Estimated by a model fitted to DFT

Calculations on a Ga_i interstitial beside a potassium atom occupying a gallium site in wurtzite GaN in P63mc with surrogate HSE06 (remark: shallow levels aren't counted) yield a +2/+1 transition level relative to the CBM (downward) of 2.82 eV.
Calculations on Cl on O's site next to Cu on Ga's site in β-Ga2O3 in C2/m with ML-predicted HSE06 (remark: shallow levels aren't counted) yield a depth of the +1/0 level below the CBM of 2.93 eV.